# Output of a DFT surrogate

When orthorhombic Sr2Mg5Al5 (space group Pmmm) is calculated with ML-r²SCAN, the Young's modulus is 81 GPa.
We ran ML-r2SCAN+rVV10 on melt-quenched amorphous InGeTeSe (atomic ratio In:Ge:Te:Se = 29:20:14:37) (remark: a learned potential made the glass) and found that its average nearest-neighbor bond length is 2.689 Å.
When tetragonal FrAg2PdF5 (space group P4/mbm) is calculated with ML-HSE06, the estimated minimum direct band gap with spin-orbit coupling is 3.28 eV.
We ran ML-r²SCAN on orthorhombic Rb4Mg6Zn3RhSe3O22 (space group Pnma) and found that its total magnetic moment per atom is 0.005 μB per atom.
We ran ML-r²SCAN on Chevrel phase LuMo6S8 and found that its small-sphere absorption in water over the 700–1350 nm range is 1.48 μm²/μm³.
When Sc2Al3Si2 (space group Pbam) is calculated with ML-r²SCAN, the small-sphere absorption in water over the 700–1350 nm range is 4.14 μm²/μm³.
When an Ag3PO4(100) [P-43n]/Ba2In2O5(100) [Ima2] junction is calculated with ML-r2SCAN+rVV10, the interfacial dipole is 0.20 eV.
We ran ML-r2SCAN+SOC on triclinic C8H18Au12 (space group P-1) and found that its CB spin-splitting coefficient α is 0.0000 eV Å.
We ran ML-r²SCAN on monoclinic CaTiSi2O7 (space group C2) and found that its highest thickness-shear piezoelectric coupling K² is 18.2 %.
When cubic SrZn13 (space group Fm-3c) is calculated with ML-r²SCAN, the optical dielectric constant (imaginary part, 633 nm) is 43.0.
We ran ML-r2SCAN+rVV10 on trigonal CsGaAsH (space group P3m1) and found that its estimated smallest direct gap is 1.18 eV.
We ran ML-r²SCAN on rhombohedral ZnSc3Pd4 (space group R-3m) and found that its intensity reflection coefficient at 550 nm is 37.1 %.
We ran ML-r²SCAN on the (0001) face of rhombohedral BeB9N (space group R-3m) (from the bulk band edges) and found that its electron affinity (EA) is 4.04 eV.
When orthorhombic Cs4RbCl5 (space group Immm) is calculated with ML-r2SCAN+rVV10, the single-crystal elastic constant C11 is 30 GPa.
We ran ML-r2SCAN shifted to the HSE06 gap on monoclinic HfSn(SO4)2 (space group C2/m) and found that its Vd is 32.1.
We ran ML-r2SCAN+SOC on triclinic SrNd4Al4TiO15 (space group P-1) and found that its CB spin-splitting coefficient α is 0.0000 eV Å.